According to ML-HSE06+SOC, In0.625Al0.1875Ga0.1875As/Hg0.25Zn0.375Cd0.1875Mg0.1875Se on InAs0.8125P0.1875(001) (remark: this method failed a lab check) has an E_c(Hg0.25Zn0.375Cd0.1875Mg0.1875Se) - E_c(In0.625Al0.1875Ga0.1875As) of 0.05 eV.
According to ML-HSE06+SOC, GaAs0.0625Sb0.9375/InP on GaSb(001) (remark: this method failed a lab check) has an E_c(InP) - E_c(GaAs0.0625Sb0.9375) of -0.33 eV.
At the ML-HSE06+SOC level, the In0.1875Al0.3125Ga0.5As–In0.0625Al0.3125Ga0.625As heterointerface on a (110) Hg0.25Mg0.75Se substrate (remark: this method failed a lab check) shows an E_c(In0.0625Al0.3125Ga0.625As) - E_c(In0.1875Al0.3125Ga0.5As) of 0.03 eV.
According to ML-HSE06+SOC, the GaSb–In0.5Al0.0625Ga0.4375As heterointerface on a (110) AlSb substrate (remark: this method failed a lab check) has an E_c(In0.5Al0.0625Ga0.4375As) - E_c(GaSb) of -0.91 eV.
At the ML-HSE06+SOC level, the InAs–AlGaSb (Al content 68.75%) heterointerface on a (001) InAs0.875P0.125 substrate (remark: this method failed a lab check) shows an E_c(Al0.6875Ga0.3125Sb) - E_c(InAs) of 1.34 eV.
At the ML-HSE06+SOC level, the GaAs–In0.1875Al0.5625Ga0.25As heterointerface on a (001) GaAs substrate (remark: this method failed a lab check) shows an E_c(In0.1875Al0.5625Ga0.25As) - E_c(GaAs) of 0.28 eV.
At the ML-HSE06+SOC level, In0.8125Ga0.1875As/InAs on InP(001) (remark: this method failed a lab check) shows an E_c(InAs) - E_c(In0.8125Ga0.1875As) of -0.04 eV.
At the ML-HSE06+SOC level, the HgMgS (Hg content 56.25%)–In0.4375Al0.5Ga0.0625As0.375P0.625 heterointerface on a (001) In0.8125Al0.1875As substrate (remark: this method failed a lab check) shows an E_c(In0.4375Al0.5Ga0.0625As0.375P0.625) - E_c(Hg0.5625Mg0.4375S) of 0.78 eV.
At the ML-HSE06+SOC level, the CdZnO (Cd content 25%)–AlGaN (Al content 87.5%) heterointerface on a (0001) AlN substrate (remark: this method failed a lab check) shows an E_c(Al0.875Ga0.125N) - E_c(Cd0.25Zn0.75O) of 1.72 eV.
At the ML-HSE06+SOC level, the In0.5Al0.0625Ga0.4375As–InGaAs (In content 93.75%) heterointerface on a (001) InP substrate (remark: this method failed a lab check) shows an E_c(In0.9375Ga0.0625As) - E_c(In0.5Al0.0625Ga0.4375As) of -0.24 eV.
At the ML-HSE06+SOC level, the GaP–AlGaAs (Al content 31.25%) heterointerface on a (001) GaAs substrate (remark: this method failed a lab check) shows an E_c(Al0.3125Ga0.6875As) - E_c(GaP) of 0.23 eV.
According to ML-HSE06+SOC, the MgSTe (Te content 68.75%)–Hg0.5Cd0.3125Mg0.1875Se heterointerface on a (001) GaSb substrate (remark: this method failed a lab check) has an E_c(Hg0.5Cd0.3125Mg0.1875Se) - E_c(MgS0.3125Te0.6875) of -1.58 eV.
At the ML-HSE06+SOC level, the AlAsSb (Sb content 25%)–HgZnSe (Hg content 6.25%) heterointerface on a (001) GaAs substrate (remark: this method failed a lab check) shows an E_c(Hg0.0625Zn0.9375Se) - E_c(AlAs0.75Sb0.25) of -0.21 eV.
At the ML-HSE06+SOC level, the AlP–AlAsSb (Sb content 62.5%) heterointerface on a (001) InP substrate (remark: this method failed a lab check) shows an E_c(AlAs0.375Sb0.625) - E_c(AlP) of 0.67 eV.
According to ML-HSE06+SOC, In0.9375Ga0.0625As/GaAs0.375P0.625 on GaAs(001) (remark: this method failed a lab check) has an E_c(GaAs0.375P0.625) - E_c(In0.9375Ga0.0625As) of 0.83 eV.
At the ML-HSE06+SOC level, the InAs–SiGe (Ge content 3.125%) heterointerface on a (001) Ge substrate (remark: this method failed a lab check) shows an E_c(Si0.96875Ge0.03125) - E_c(InAs) of -0.02 eV.